Estimated by a model fitted to DFT

monoclinic HfO2, complex of F at an O site and a Be interstitial
functional: ML-estimated HSE06
charge-neutral pair binding energy: 0.51 eV

3C-SiC, complex of Ag on the Si site and interstitial Mn
functional: ML-HSE06
binding energy evaluated at the valence band's top: 1.71 eV